interface between Li and InGaP2(001)
functional: ML-r2SCAN
specific interface energy γi: -2.67 J m-2

MgAu on CdS(0001)
functional: ML-r2SCAN
specific interface energy γi: -0.25 J m-2

YIn on c-BN(110)
functional: ML-r2SCAN
specific interface energy γi: 2.37 J m-2

interface between Pd and 3C-SiC(001)
functional: ML-r2SCAN
specific interface energy γi: -0.37 J m-2

interface between Zn and ZnO(10-10)
functional: ML-r2SCAN
specific interface energy γi: 0.80 J m-2

HfGe2 on BeTe(001)
functional: ML-r2SCAN
specific interface energy γi: 0.40 J m-2

interface between PdSi and ZnO(0001)
functional: ML-r2SCAN
specific interface energy γi: -0.50 J m-2

interface between MoIr and 4H-SiC(000-1)
functional: ML-r2SCAN
specific interface energy γi: 1.26 J m-2

interface between RhPb2 and Ge(111)
functional: ML-r2SCAN
specific interface energy γi: 0.33 J m-2

ScNi2 on 6H-SiC(0001)
functional: ML-r2SCAN
specific interface energy γi: 1.11 J m-2

interface between PdTe and β-Ga2O3(100)
functional: ML-r2SCAN
specific interface energy γi: 1.14 J m-2

interface between Nb2AlC and CdTe(001)
functional: ML-r2SCAN
specific interface energy γi: 0.47 J m-2

interface between NbN and Si(111), with segregated As
functional: ML-r2SCAN
specific interface energy γi: 0.40 J m-2

interface between La2Ni3 and N-terminated diamond(111)
functional: ML-r2SCAN
specific interface energy γi: 3.57 J m-2

interface between Mo2C and GaN(000-1)
functional: ML-r2SCAN
specific interface energy γi: 1.05 J m-2

interface between PdSb and 6H-SiC(0001)
functional: ML-r2SCAN
specific interface energy γi: 1.41 J m-2

interface between ScNiGa2 and GaP(110)
functional: ML-r2SCAN
specific interface energy γi: 0.59 J m-2

VAu2 on c-BN(110)
functional: ML-r2SCAN
specific interface energy γi: 3.35 J m-2

interface between Ti3Cu4 and GaN(000-1)
functional: ML-r2SCAN
specific interface energy γi: -0.23 J m-2

interface between Ir2Si and ZnO(10-10)
functional: ML-r2SCAN
specific interface energy γi: 0.91 J m-2

interface between ZrNi3 and 4H-SiC(0001)
functional: ML-r2SCAN
specific interface energy γi: 1.33 J m-2

Zr2Cu on 6H-SiC(000-1)
functional: ML-r2SCAN
specific interface energy γi: 0.78 J m-2

interface between VSb2 and Ge(001)
functional: ML-r2SCAN
specific interface energy γi: 0.81 J m-2

interface between ScGa and GaN(000-1)
functional: ML-r2SCAN
specific interface energy γi: -0.05 J m-2

interface between VNi3 and AlN(10-10)
functional: ML-r2SCAN
specific interface energy γi: 2.46 J m-2

interface between ZrGa and AlAs(001)
functional: ML-r2SCAN
specific interface energy γi: 0.18 J m-2

interface between ZrOs and Ge(001)
functional: ML-r2SCAN
specific interface energy γi: 0.74 J m-2

interface between NiAl and CdS(000-1)
functional: ML-r2SCAN
specific interface energy γi: 0.87 J m-2

Nb3Ge on Ga2AsP(110)
functional: ML-r2SCAN
specific interface energy γi: 0.54 J m-2

interface between RhTe2 and Si(001), with segregated La
functional: ML-r2SCAN
specific interface energy γi: 0.12 J m-2

Mg2Cu on InGaP2(001)
functional: ML-r2SCAN
specific interface energy γi: 0.03 J m-2

interface between TiSi and AlP(110)
functional: ML-r2SCAN
specific interface energy γi: 1.04 J m-2